Formula	Symmetry	Case	Method	Remark	Result
TiNbNiAu	#99	-	ML-r²SCAN+rVV10	-	rigidity modulus 69 GPa
NbNi3	#221	Nb and Ni on each other's sites, charge: 0	ML-r²SCAN	-	formation energy of a close antisite pair 1.82 eV
Zr2Co6Ru9Pt9Rh19	#38	-	ML-r²SCAN	-	predicted band gap Eg 0.00 eV
In (001)/ML ZrSe3 junction	-	-	ML-r²SCAN+rVV10	-	work per unit area to rigidly separate the interface 0.81 J m⁻²
Mg4P6N12Te	I-43m	-	ML-HSE	-	optical dielectric constant 3.81
MgMo2O7	#14	-	ML-r²SCAN	-	optical dielectric constant 2.90
AgZnF3(100)	#221	-	ML-r²SCAN	-	surface energy per unit area 0.51 J m⁻²
KNaPtF6	#149	-	ML-r²SCAN	-	electron effective mass m* 16.7 m₀
Cu3W2O9	#2	-	ML-r²SCAN and PBEsol+U	-	ε(0) 9.5
Ta (110) on a VSi2 (0001) substrate	-	-	ML-r²SCAN+rVV10	this method failed a lab check	interfacial work of separation 4.88 J m⁻²
LaRh2GeIn	#129	-	ML-r²SCAN	-	bulk elastic modulus 124 GPa
Be3Zn2Pd5Br12Cl8(10-2)	#14	-	ML-r²SCAN	-	surface energy per unit area 0.11 J m⁻²
Be3SiB2	#122	-	ML-r²SCAN	-	bulk elastic modulus 164 GPa
Ba2Pd4P3	I-4m2	(114) surface	ML-r²SCAN	-	electron work function 3.46 eV
AgGaTeS	#9	substitutional N impurity at the Te site (N_Te)	ML-r²SCAN+rVV10 with HSE06 band edges	further charges may be stable	acceptor ionization energy (−/0) 0.05 eV
SiO2/HfO2 (amorphous, oxide dipole layer with Ba/Rb = 75/25)	-	-	ML-r²SCAN	a learned potential made the glass; this method failed a lab check; the HfO2 is largely crystalline	threshold voltage shift -1.555 V
Ir(001) on WO2(111) (tugarinovite structure)	-	-	ML-r²SCAN+rVV10	this method failed a lab check	interfacial work of separation 2.69 J m⁻²
Y2W4O15	P21/c	at 300 K	ML-r²SCAN	-	lattice thermal conductivity κ_pure of isotopically pure material 1.22 W m⁻¹ K⁻¹
amorphous As91Sc9 oxynitride with 15% N	-	-	an ML model of a learned potential	-	ρ 3.86 g/cm³
amorphous Ca21.5Hf19O59.5	-	-	ML-r²SCAN with HSE06's shift	a learned potential made the glass; this method failed a lab check	predicted Tauc gap energy ET 5.44 eV
Tl3As4OBr2Cl4H7(-111)	#1	-	ML-r²SCAN	-	surface energy per unit area 0.08 J m⁻²
ZrC(100)	#225	-	ML-r²SCAN	-	ΔE_O* (r2SCAN) -0.19 eV
HfRu (110)/AgIn5Se8 (001) interface	-	-	ML-r²SCAN+rVV10 with HSE06 band edges	this method failed a lab check	n-type Schottky barrier height 0.62 eV
monolayer α-In2Se3 (tetrahedral In down) on RhTe2	-	-	ML-r²SCAN+rVV10	-	work per unit area to rigidly separate the interface 0.28 J m⁻²